Predictions of a model fitted to DFT for possibly hypothetical materials (not first-principles results):

MnNi2Rh6 intermetallic (C2/m, no. 12)
functional: ML-r²SCAN
electronic DOS at the Fermi energy: 1.2 per eV per atom

manganese indium tin arsenide (Mn2InSn7As3) (P1, no. 1)
functional: ML-r²SCAN+rVV10
electronic DOS at the Fermi energy: 0.27 per eV per atom

Cu5Si (Cmmm)
functional: ML-r²SCAN
electronic DOS at the Fermi energy: 0.29 per eV per atom

LaPd4Zn2Mg (R-3m)
functional: ML-r²SCAN
electronic DOS at the Fermi energy: 0.45 per eV per atom

Ca6Cu2Au (Immm)
functional: ML-r²SCAN
electronic DOS at the Fermi energy: 0.70 per eV per atom

ScTiYNi intermetallic (F-43m, no. 216)
functional: ML-r²SCAN
electronic DOS at the Fermi energy: 0.9 per eV per atom

Ti6AuZn5 (Cmmm)
functional: ML-r²SCAN
electronic DOS at the Fermi energy: 0.47 per eV per atom

rubidium iron sulfide (RbFe3S3) (P21/m, no. 11)
functional: ML-r²SCAN
electronic DOS at the Fermi energy: 0.27 per eV per atom

Pd12AgBi3 intermetallic (P4/mmm, no. 123)
functional: ML-r²SCAN
electronic DOS at the Fermi energy: 0.33 per eV per atom

Rh3Mg2S2 (C2/m)
functional: ML-r²SCAN
electronic DOS at the Fermi energy: 0.43 per eV per atom

YAu5Ga2Sn intermetallic (P4/mmm, no. 123)
functional: ML-r²SCAN
electronic DOS at the Fermi energy: 0.36 per eV per atom

TiPd2Au6 intermetallic (P4/mmm, no. 123)
functional: ML-r²SCAN
electronic DOS at the Fermi energy: 0.50 per eV per atom

Ba4In3 intermetallic (R-3m, no. 166)
functional: ML-r²SCAN
electronic DOS at the Fermi energy: 0.64 per eV per atom

Ca8CuAg2 intermetallic (C2/m, no. 12)
functional: ML-r²SCAN
electronic DOS at the Fermi energy: 0.8 per eV per atom

barium indium germanide (Ba3In2Ge3) (Cmcm, no. 63)
functional: ML-r²SCAN
electronic DOS at the Fermi energy: 0.15 per eV per atom

yttrium cobalt germanide (Y3Co2Ge7) (P2/m, no. 10)
functional: ML-r²SCAN
electronic DOS at the Fermi energy: 0.44 per eV per atom